In place of calculations or measurements, all entries below give a machine-learned model's estimate of what the named method would yield. Some random noise has been added.

Estimated relaxed work of separation for the interface between Fe(110) and BaO-ended BaTiO3(001) (cubic perovskite structure) containing 9.5 atoms/nm² of Ti (remark: not checked against measurements) (ML-estimated r2SCAN): 1.1 J/m2.
The ML-estimated r2SCAN+rVV10 number for the relaxed work of adhesion of the Ir(111)-on-MoB2(01-12) (rhombohedral MoB2 structure) interface carrying 9.3 atoms of C per square nanometre (remark: this method has passed no lab check, and failed one on pairs that react) is about 4.1 J/m².
Note on W(110) on TiN(110) (rock salt structure) with 5.9 O atoms per square nanometre between them (remark: not checked against measurements): interfacial work of separation (both surfaces relaxed, impurity retained by the one that binds it more strongly) with ML-estimated r2SCAN is about 1.3 J/m².
Going by ML-estimated r2SCAN, the relaxed work of adhesion for the Sb(0001)-on-Sc2O3(110) (bixbyite structure) interface carrying 7.3 atoms of C per square nanometre (remark: not checked against measurements) should be about 0.14 J/m2.
Density functional theory with ML-estimated r2SCAN+rVV10 puts the impurity-modified work of separation for Au(001) on Ta2B(101) (CuAl2 structure) with 1.06 ML of Cl where the two meet (remark: this method has passed no lab check, and failed one on pairs that react) at 1.0 J/m².
For an interface holding S impurities at 1.0e15 cm⁻² between Sb(0001) and FeB-type TiSi(210) (remark: this method has passed no lab check, and failed one on pairs that react), the impurity-modified work of separation expected from ML-estimated r2SCAN+rVV10 is about 0.39 J/m².
